amorphous 38.8Al$_{2}$O$_{3}$-20.7La$_{2}$O$_{3}$-27.6HfO$_{2}$-12.9Y$_{2}$O$_{3}$ (mol%) / ML-r2SCAN+rVV10 (remark: a learned potential made the glass) / mass density ρ$_{m}$ 5.47 g/cc
tetragonal ErAgTe$_{2}$ in P$\bar{4}$2$_{1}$m, no. 113 / ML-HSE06 (remark: 4f levels left out) / estimated band gap 1.43 eV
hexagonal Er$_{2}$IrGa$_{3}$ in P6$_{3}$/mmc, no. 194 / ML-r2SCAN (remark: 4f levels left out) / estimated band gap 0.00 eV
single-layer PdS$_{2}$ contacted by Zn(0001) / ML-r2SCAN+rVV10 / work of adhesion W$_{adh}$ for rigid separation 0.48 J/m^2
junction between In$_{0.0625}$Ga$_{0.9375}$P$_{0.9375}$Sb$_{0.0625}$ and GaAs, pseudomorphic on AlP$_{0.8125}$Sb$_{0.1875}$(110) / ML-HSE06 + spin-orbit coupling (remark: this method failed a lab check) / electron barrier from In$_{0.0625}$Ga$_{0.9375}$P$_{0.9375}$Sb$_{0.0625}$ into GaAs -0.15 eV
amorphous Si$_{0.88}$La$_{0.12}$O$_{0.337}$N$_{1.068}$ / ML-r2SCAN+rVV10 (remark: a learned potential made the glass) / formation energy per atom -1.59 eV atom⁻¹
rhombohedral Ag$_{2}$BiSe in R$\bar{3}$m, no. 166, (10$\bar{1}$1) face / ML-r2SCAN / work function 4.66 eV
amorphous Si$_{0.64}$La$_{0.3}$Ca$_{0.06}$O$_{1.258}$N$_{0.355}$ / ML-r2SCAN+rVV10 (remark: a learned potential made the glass) / mass density ρ$_{m}$ 4.02 g/cc
junction between Y$_{x}$Bi$_{1-x}$ScO$_{3}$ (x = 0.5) and PbTi$_{x}$Ge$_{1-x}$O$_{3}$ (x = 0.5), pseudomorphic on K$_{0.5}$Ag$_{0.5}$NbO$_{3}$(001) / an ML model of a dielectric-dependent hybrid + spin-orbit coupling (remark: this method failed a lab check) / electron barrier from Y$_{0.5}$Bi$_{0.5}$ScO$_{3}$ into PbTi$_{0.5}$Ge$_{0.5}$O$_{3}$ -1.00 eV
cubic YGaIr$_{2}$Si$_{2}$ in I$\bar{4}$3m, no. 217 / ML-r2SCAN / free-carrier plasma frequency 3.70 eV
orthorhombic CeV$_{2}$O$_{5}$ in Pbam, no. 55, (0 2 1) face / ML-r2SCAN / work function 3.72 eV
tetragonal MgCdSn$_{2}$N$_{4}$ in I$\bar{4}$, no. 82, nitrogen vacancy / ML-HSE06 (remark: further charges may be stable) / trap level E$_{t}$ − E$_{v}$ (0/−) 1.82 eV
rhombohedral LiCuFeSn in R3m, no. 160 / ML-r2SCAN / modulus of rigidity 36.0 GPa
a-Al$_{2}$O$_{3}$–Ga$_{3}$Pd interface, with 7 interfacial O atoms per nm² / ML-r2SCAN (remark: a learned potential made the glass; this method failed a lab check) / effective work function 4.93 eV
orthorhombic Au$_{4}$InSn$_{5}$ in Immm, no. 71 / ML-r2SCAN / free-carrier plasma frequency 5.53 eV
orthorhombic ZnAl$_{2}$GeSb$_{4}$ in P222$_{1}$, no. 17 / ML-r2SCAN+rVV10 / B$_{0}$ 56 GPa
a-Al$_{0.6}$Ga$_{0.4}$O$_{1.5}$/SiGe$_{3}$ interface / ML-r2SCAN with hybrid band edges (remark: a learned potential made the glass; this method failed a lab check) / electron injection barrier 1.17 eV
Co2PdPt4Cu in P4mm / ML-r2SCAN / free-carrier plasma frequency 6.39 eV
NaZn in R-3m, (0001) surface / ML-RPBE / CO adsorption energy (RPBE) -0.08 eV
a-HfO$_{2}$–Co interface, with 7 interfacial O atoms per nm² / ML-r2SCAN (remark: a learned potential made the glass) / work of adhesion W$_{ad}$ for rigid separation 2.60 J/m^2
Rh18Zn11B8 in P4/mbm / ML-r2SCAN / free-carrier plasma frequency 3.53 eV
cubic PtAl(100)/trigonal BaZnO$_{2}$(10$\bar{1}$2) stack, fit 2 / ML-r2SCAN+rVV10 (remark: this method failed a lab check) / interfacial work of separation 2.07 J/m^2
face-centered cubic Au(111)/orthorhombic Ca$_{2}$Ge(001) stack / ML-r2SCAN+rVV10 (remark: this method failed a lab check) / interfacial work of separation 1.99 J/m^2
film of V$_{2}$B$_{3}$ on BeTe(001) / ML-r2SCAN / interfacial energy γ 2.18 J/m^2
tetragonal Ca$_{4}$Sb$_{3}$O$_{4}$ in I4/mmm, no. 139, (0 0 1) face / ML-r2SCAN+rVV10 / work function 4.91 eV
a-SiO$_{2}$–crystalline MoSc interface / ML-r2SCAN (remark: a learned potential made the glass; this method failed a lab check) / effective work function 3.35 eV
orthorhombic Cd$_{2}$ZnTe$_{3}$ in Imm2, no. 44, (1 0 0) face, from the bulk band edges / ML-HSE06 / valence band maximum below the vacuum level 5.67 eV
β-Ta$_{2}$N(10$\bar{1}$0)/trigonal CaMg$_{2}$As$_{2}$(0001) stack / ML-r2SCAN+rVV10 (remark: this method failed a lab check) / interfacial work of separation 2.03 J/m^2
tetragonal Sc$_{2}$Ni$_{2}$Pd in P4/mbm, no. 127 / ML-r2SCAN / free-carrier plasma frequency 3.93 eV
HfVPO7 in Pmmn, V migration by the interstitial mechanism, charge: 2, path: the easiest / ML-r2SCAN on a learned potential's paths / migration energy barrier 1.32 eV
bcc Cr, isolated Ti solute atom / ML-r2SCAN / enthalpy of dissolution of the solute from its elemental form 0.39 eV
ScNi on ZnTe(001) / ML-r2SCAN / interfacial energy γ -0.15 J/m^2